Calculated results with some random noise added

* m-hafnium(IV) oxide, N-Sn pair (N_i–Sn_Hf): approximate HSE06 (remark: Sn_Hf–N_i(+5) may not be converged) transition level ε(5+/3+) measured from the VBM 0.22 eV
* 4H-carborundum, vacancy-Ti pair (Va_Si–Ti_Si): approximate HSE06 (remark: Ti_Si–v_Si(-4) may not be converged; Ti_Si–v_Si can rearrange into a lower defect) transition level ε(3-/4-) measured from the VBM 3.11 eV
* wurtzite AlN (space group P63mc), C on N's site next to Mg on Al's site: approximate HSE06 (remark: C_N–Mg_Al(+5) can rearrange into a lower defect; C_N–Mg_Al(+5) may not be converged; C_N–Mg_Al(+4) can rearrange into a lower defect; C_N–Mg_Al(+4) may not be converged) transition level ε(5+/4+) measured from the VBM 0.16 eV
* β-gallium sesquioxide (space group C2/m), Zn-C pair (Zn_Ga–C_O): approximate HSE06 transition level ε(3+/0) measured from the VBM 3.24 eV
* theta-aluminum(III) oxide, F incorporated on the O sublattice: approximate HSE06 transition level ε(+/-) measured from the VBM 6.17 eV
* diamond (carbon), Sn-Si pair (Sn_C–Si_C): approximate HSE06 transition level ε(2+/+) measured from the VBM 1.11 eV
* MgO (space group Fm-3m), N on O's site next to N on O's site: approximate HSE06 transition level ε(2+/-) measured from the VBM 2.46 eV
* HfSiO4 (space group I41/amd), N on O's site next to Y on Hf's site: approximate HSE06 transition level ε(-/2-) measured from the VBM 2.75 eV
* tetragonal tin(II) oxide, H-H pair (H_i–H_i): approximate HSE06 transition level ε(2+/0) measured from the VBM 0.46 eV
* zincblende gallium monophosphide (space group F-43m), Si-Si pair (Si_Ga–Si_Ga): approximate HSE06 transition level ε(+/0) measured from the VBM 1.82 eV
* beta-trisilicon tetranitride, Si-Ge pair (Si_N–Ge_Si): approximate HSE06 (remark: Ge_Si–Si_N(+1) can rearrange into a lower defect; the host may rearrange around Ge_Si–Si_N(+1); Ge_Si–Si_N can rearrange into a lower defect) transition level ε(2+/+) measured from the VBM 1.35 eV
* 2H-WSe2 (space group P63/mmc), Cl on Se's site next to a vacancy of Se: approximate HSE06 transition level ε(0/-) measured from the VBM 1 eV
* indium gallium zinc oxide (space group P2/m), vacancy-Li pair (Va_In–Li_Zn), ordered alloy phase: approximate HSE06 (remark: Li_Zn–v_In(-4) may not be converged; Li_Zn–v_In can rearrange into a lower defect) transition level ε(3-/4-) measured from the VBM 1.96 eV
* rhombohedral perovskite lanthanum aluminium oxide, Mg-Ca pair (Mg_Al–Ca_La): approximate HSE06 (remark: the host may rearrange around Ca_La–Mg_Al(+2); the host may rearrange around Ca_La–Mg_Al(+1)) transition level ε(2+/+) measured from the VBM -0.04 eV
* α-quartz silicon(IV) oxide (space group P3221), N-C pair (N_O–C_O): approximate HSE06 (remark: C_O–N_O(-1) has rearranged away from the named sites; C_O–N_O(-1) may not be converged) transition level ε(0/-) measured from the VBM 5.2 eV
* wurtzite zinc monoxide, H-vacancy pair (H_i–Va_O): approximate HSE06 (remark: the atom fills the vacancy) transition level ε(3+/+) measured from the VBM 0.76 eV